Surrogate-model predictions

ML-predicted HSE06 predicts that Se_O-N_i in monoclinic hafnium oxide (P2_1/c, no. 14) has a binding energy (positive if they attract) (Se_O(+2) + N_i(+1) → Se_O–N_i(+3)) of 0.64 eV.